Estimated by a model fitted to DFT

4H-silicon carbide, pair made of a substitutional silver impurity at the carbon site and the silicon vacancy; ML-HSE (remark: shallow levels aren't counted); ε(+1/0) − E_v 1.12 eV
beta-Ga2O3 (C2/m), Fe on Ga's site next to interstitial F; estimated HSE (remark: shallow levels aren't counted); ε(+1/0) − E_v 0.67 eV
monoclinic hafnium oxide (P21/c), pair made of a substitutional sulfur impurity at the oxygen site and a substitutional yttrium impurity at the hafnium site; ML-predicted HSE (remark: shallow levels aren't counted); ε(+7/+5) − E_v 0.54 eV
beta-silicon nitride (P63/m), pair made of a substitutional lutetium impurity at the silicon site and a lithium interstitial defect; ML-estimated HSE (remark: shallow levels aren't counted); ε(+1/0) − E_v 0.34 eV